# Machine-learning estimates for possibly hypothetical materials

According to ML-DFT (r2SCAN), Ni2Sr in #191 has a product of electrical resistivity ρ and carrier mean free path λ of 21.0 ×10⁻¹⁶ Ω m². At the ML-r²SCAN+rVV10 level, LaRhY in #131 shows a product of electrical resistivity ρ and carrier mean free path λ of 16.6 ×10⁻¹⁶ Ω m². According to ML-DFT (r2SCAN), Ca2Co9Ge16Ir3Sr6 in #191 has a product of electrical resistivity ρ and carrier mean free path λ of 34.2 ×10⁻¹⁶ Ω m². According to ML-DFT (r2SCAN), Fe3In2S2 in #166 has a product of electrical resistivity ρ and carrier mean free path λ of 20.4 ×10⁻¹⁶ Ω m². According to ML-DFT (r2SCAN), Sc5Sn5Y2Zn8 in #155 has a product of electrical resistivity ρ and carrier mean free path λ of 31.3 ×10⁻¹⁶ Ω m². At the ML-DFT (r2SCAN) level, Pd5Au6Sn in Immm shows a product of electrical resistivity ρ and carrier mean free path λ of 13.3 ×10⁻¹⁶ Ω m². According to ML-DFT (r2SCAN), Ni4Sb2Sc3 in #12 has a product of electrical resistivity ρ and carrier mean free path λ of 23.1 ×10⁻¹⁶ Ω m². At the ML-DFT (r2SCAN) level, S4Sc3 in #12 shows a product of electrical resistivity ρ and carrier mean free path λ of 25.7 ×10⁻¹⁶ Ω m². At the ML-DFT (r2SCAN) level, Co8Ru2Zn in #6 shows a product of electrical resistivity ρ and carrier mean free path λ of 12.6 ×10⁻¹⁶ Ω m². According to ML-DFT (r2SCAN), AtMnP3 in Cmcm has a product of electrical resistivity ρ and carrier mean free path λ of 66 ×10⁻¹⁶ Ω m². At the ML-DFT (r2SCAN) level, Fe2HfMg in #44 shows a product of electrical resistivity ρ and carrier mean free path λ of 17.5 ×10⁻¹⁶ Ω m². According to ML-DFT (r2SCAN), Fe2Sc5Sn in #140 has a product of electrical resistivity ρ and carrier mean free path λ of 31.7 ×10⁻¹⁶ Ω m².